# Learned estimates of DFT results (not calculations)

With ML-r2SCAN+rVV10 shifted to the HSE06 gap, we obtain for monoclinic AcYK₂Te₄ (P2/m) an onset of direct absorption at 10 per μm of 3.00 eV.